Surrogate-model predictions

We ran ML-estimated HSE06 on a Cr interstitial next to an extra, interstitial H atom in zinc-blende ZnS (space group F-43m) and found that its neutral complex dissociation energy is 1.92 eV.
When interstitial H atoms in charge state -1 in ZnO (wurtzite) is calculated with estimated HSE06, the hopping barrier for long-range diffusion is 1.02 eV.
We ran surrogate HSE06 on B on the Al sublattice next to Ta substituting for Al in wurtzite AlN (space group P63mc) (remark: shallow levels aren't counted) and found that its ε(-1/-2) − E_V is 5.45 eV.
When Ru migration by the vacancy mechanism in SiC (space group P63mc) (4H, on C's site, paired with a vacancy of C, charge -2) is calculated with surrogate r2SCAN, the diffusion barrier is 4.11 eV.
When the first-neighbour pair formed by Lu substituting for Ga and a single Na atom replacing Ga in wurtzite GaN is calculated with surrogate HSE06 (remark: shallow levels aren't counted), the E(+1/0) − E_VBM is 0.09 eV.
When the nearest-neighbour pair of one Pd atom in place of a host Si atom and P on the Si sublattice in silicon is calculated with ML-HSE06, the pair binding energy (P_Si(+1) + Pd_Si(-1) + e⁻ → P_Si–Pd_Si(-1)) is 0.98 eV.
When one Cu atom in an interstitial position and Re substituting for Hf side by side in polar orthorhombic HfO2 is calculated with ML-estimated HSE06, the association energy for Re_Hf(+2) + Cu_i(+1) → Re_Hf–Cu_i(+3) is 0.12 eV.
When the nearest-neighbour configuration of a vacant N site and the O interstitial in beta-Si3N4 is calculated with ML-HSE06 (remark: shallow levels aren't counted), the depth of the +1/-1 level below the CBM is 3.9 eV.